| compound | functional | remark | valence band offset ΔE_v (positive if lower in the substrate) [eV] |
|---|---|---|---|
| tetragonal KGa3(110) on half-Heusler ZrCoBi(110) | ML-r2SCAN+rVV10 with HSE06 band edges | - | 0.43 |
| rhombohedral TlSbTe2(10-14) on tetragonal CuGaS2(110), lattice match 2 | ML-r2SCAN+rVV10 with HSE06 band edges | - | 0.68 |
| tetragonal CsN3(112) on monoclinic V2O5(001) | ML-r2SCAN+rVV10 with HSE06 band edges | - | 2.07 |
| cubic CsF(100) on tetragonal Si3Ge(112) [diamond structure (110)] | ML-r2SCAN+rVV10 with HSE06 band edges | - | -3.51 |
| stannite Ag2ZnSnS4(103) on monoclinic Ta2O5(100) | ML-r2SCAN+rVV10 with HSE06 band edges | - | 2.93 |
| cubic MgS(100) on cubic InSb(110) | ML-r2SCAN+rVV10 with HSE06 band edges | - | -1.40 |
| cubic BaO(100) on monoclinic As2Te3(001) | ML-r2SCAN+rVV10 with HSE06 band edges | - | -1.12 |
| β-Ag2MoO4(110) on orthorhombic Sc2Se3(001) | ML-r2SCAN+rVV10 with HSE06 band edges | - | -1.33 |
| F-43m DyNiSb(110) on Fm-3m LiF(100) | ML-r2SCAN+rVV10 with HSE06 band edges | 4f levels left out | 6.74 |
| SnSe(100) [Pnma] on α-SeO2(100) | ML-r2SCAN+rVV10 with HSE06 band edges | - | 4.21 |
| zircon-type GdVO4(110) on tetragonal K2PdCl4(001) | ML-r2SCAN+rVV10 with HSE06 band edges | 4f levels left out | -2.54 |
| Fd-3m MgIn2S4(100) on I-42d CuInSe2(101) | ML-r2SCAN+rVV10 with HSE06 band edges | - | -1.65 |
| P63/m Sr3GaN3(10-11) on I-42d AgAlTe2(101) | ML-r2SCAN+rVV10 with HSE06 band edges | - | -0.07 |
| kesterite Cu2ZnGeTe4(001) on rhombohedral LiCoO2(10-14) | ML-r2SCAN+rVV10 with HSE06 band edges | - | 1.90 |
| tetragonal SrWO4(001) on rhombohedral La4Ti3O12(10-14) | ML-r2SCAN+rVV10 with HSE06 band edges | - | -1.25 |
| trigonal ZrSe2(0001) on tetragonal RbAgO(100), lattice match 4 | ML-r2SCAN+rVV10 with HSE06 band edges | - | 0.12 |
| orthorhombic FeP2(010) on orthorhombic BaSiO3(001) | ML-r2SCAN+rVV10 with HSE06 band edges | - | 2.22 |
| R-3m Ge4As2Te7(0001) on P63/mmc MoTe2(0001) | ML-r2SCAN+rVV10 with HSE06 band edges | - | 0.67 |
| Pnma GeS(100) on P63mc CdS(10-10) | ML-r2SCAN+rVV10 with HSE06 band edges | - | 1.11 |
| Fm-3m LiI(100) on P4/nmm BiOCl(001) | ML-r2SCAN+rVV10 with HSE06 band edges | - | 2.30 |
| orthorhombic SrZrO3(010) on tetragonal Ca3BN3(110) | ML-r2SCAN+rVV10 with HSE06 band edges | - | -2.77 |
| P4/nmm PrOBr(001) on P42/mmc PtS(110) | ML-r2SCAN+rVV10 with HSE06 band edges | 4f levels left out | -2.36 |
| zinc-blende ZnTe(110) on fluorite CaF2(111) | ML-r2SCAN+rVV10 with HSE06 band edges | - | 4.98 |
| F-43m AlAs(110) on F-43m SiC(100), fit 2 | ML-r2SCAN+rVV10 with HSE06 band edges | - | 0.66 |
| apatite Ca5P3O12F(11-20) on hexagonal MoSe2(0001) | ML-r2SCAN+rVV10 with HSE06 band edges | - | -1.83 |
| half-Heusler HoNiSb(110) on β-YSF(0001) | ML-r2SCAN+rVV10 with HSE06 band edges | 4f levels left out | 2.82 |
| tetragonal K2HgO2(001) on cubic LaP(100) | ML-r2SCAN+rVV10 with HSE06 band edges | - | -2.38 |
| cubic RbH(100) on half-Heusler LiAlGe(110), lattice match 2 | ML-r2SCAN+rVV10 with HSE06 band edges | - | -2.15 |
| cubic SrTiO3(100) on hexagonal BaAgP(10-10) | ML-r2SCAN+rVV10 with HSE06 band edges | - | -3.15 |
| tetragonal SrTiN2(001) on cubic PtP2(100) | ML-r2SCAN+rVV10 with HSE06 band edges | - | -0.47 |
| hexagonal SrP(10-10) on cubic ZnSe(110) | ML-r2SCAN+rVV10 with HSE06 band edges | - | 1.16 |
| F-43m AlSb(110) on Pmc21 AlGaN2(100) [wurtzite (11-20)] | ML-r2SCAN+rVV10 with HSE06 band edges | - | 2.00 |